Approximate values: calculated results with some random noise added.

Approximate r2SCAN+rVV10 with HSE06 band edges ΦBn for Fe(110)/BeO(10−10): 4.75 eV.
The approximate r2SCAN (Ansatz, unrelaxed) value of the energy of segregation from the bulk for Se replacing Ge in layer 1 at an amorphous Ti₀.₃₃(Si,Ge)0.67 contact to Si₀.₅Ge₀.₅ (sample 2, site 3, nearest neighbours: 1 Ti, 2 Ge, 1 Si) is -1.8 eV.
When the O_N–B_N pair in h-BN is treated with approximate HSE06, the E_bind for neutral pair from neutral constituents (isolated defects minus complex) is about 2.88 eV.
Result for AlN(0001) with a VZn₃ overlayer (remark: this method failed its lab check), approximate r2SCAN with HSE06 band edges level, ΦBp: about 2.80 eV.
